Estimated by a model fitted to DFT

We ran ML-r2SCAN+rVV10 on a film of bcc Cs(100) on hexagonal Pr(0001) and found that its work of separation is 0.4 J m⁻².

When a film of B2 TbMg(100) on rock-salt TmN(100) is calculated with ML-r2SCAN+rVV10 (remark: this method failed a lab check: work of separation), the work of separation is 2.1 J m⁻².

When Pbcn V2C(010) on Pm-3m TbHg(111) is calculated with ML-r2SCAN+rVV10, the work of separation is 3.4 J m⁻².

We ran ML-r2SCAN+rVV10 on a film of B₂₇-TiB(101) on monoclinic BiVO₄(110) (remark: this method failed a lab check: work of separation) and found that its work of separation is 3.7 J m⁻².

We ran ML-r2SCAN+rVV10 on a film of B2 HoRh(111) on cubic Pd₃Sn(111) and found that its work of separation is 3 J m⁻².

We ran ML-r2SCAN+rVV10 on a film of zircon-type HfSiO₄(100) on orthorhombic KAuO₂(011) and found that its work of separation is 0.8 J m⁻².

We ran ML-r2SCAN+rVV10 on a film of cubic SrO(100) on tetragonal AgYTe₂(001) and found that its work of separation is 0.7 J m⁻².

When a film of β-Mn-type Mo₃Al₂C(110) on bcc V(110) is calculated with ML-r2SCAN+rVV10, the work of separation is 4.4 J m⁻².

When a film of rhombohedral Bi₃Se₄(0001) on trigonal Ti₂O(0001) is calculated with ML-r2SCAN+rVV10, the work of separation is 3.3 J m⁻².

We ran ML-r2SCAN+rVV10 on a film of monoclinic CaTiSiO₅(100) on cubic LiI(111) and found that its work of separation is 0.6 J m⁻².

When the Ce(111)/Zr-terminated ZrB₂(0001) interface is calculated with ML-r2SCAN+rVV10 (remark: this method has passed no lab check, and failed one on pairs that react), the work of separation is 3 J m⁻².

We ran ML-r2SCAN+rVV10 on a film of cubic Laves phase YPt₂(111) on oP₁₀-CrB₄(001) and found that its work of separation is 3.9 J m⁻².

We ran ML-r2SCAN+rVV10 on R-3 Mo3Te4(01-12) on P213 PdGa(110) and found that its work of separation is 1.2 J m⁻².

We ran ML-r2SCAN+rVV10 on P42/mcm AgTaF6(001) on P21 HfZrO4(001) [ferroelectric hafnia (100)] and found that its work of separation is 1 J m⁻².

When a film of monoclinic TaS₃(101̄) on rhombohedral YOF(011̄2) is calculated with ML-r2SCAN+rVV10 (remark: this method failed a lab check: work of separation), the work of separation is 0.3 J m⁻².

We ran ML-r2SCAN+rVV10 on a film of hexagonal Mg(101̄0) on orthorhombic CuSbS₂(001) (remark: this method failed a lab check: work of separation) and found that its work of separation is 1.1 J m⁻².

When a film of η′-Cu₆Sn₅(110) on orthorhombic Nb₂B₃(111) is calculated with ML-r2SCAN+rVV10, the work of separation is 2.8 J m⁻².

When a film of trigonal Se(101̄0) on trigonal CaSb₂O₆(112̄0) is calculated with ML-r2SCAN+rVV10, the work of separation is 0.3 J m⁻².

When R3m NiS(11-20) on Im-3m K(100) is calculated with ML-r2SCAN+rVV10, the work of separation is 1.7 J m⁻².

We ran ML-r2SCAN+rVV10 on P63/mmc Co(10-10) on Pnnm Zr2Se(110) and found that its work of separation is 3.8 J m⁻².

We ran ML-r2SCAN+rVV10 on a film of 413 MAX phase AlTi₄N₃(0001) on tetragonal Bi₂O₂Te(101) (remark: this method failed a lab check: work of separation) and found that its work of separation is 4 J m⁻².

We ran ML-r2SCAN+rVV10 on P63/mmc Zr(10-10) on Pm-3m PdCu3(100) and found that its work of separation is 3.9 J m⁻².

When a film of α-Al(111) on hexagonal BeO(112̄0) is calculated with ML-r2SCAN+rVV10 (remark: this method failed a lab check: work of separation), the work of separation is 0.4 J m⁻².

When Pa-3 RuSe2(100) on R-3m NaRhO2(10-14) is calculated with ML-r2SCAN+rVV10, the work of separation is 1.1 J m⁻².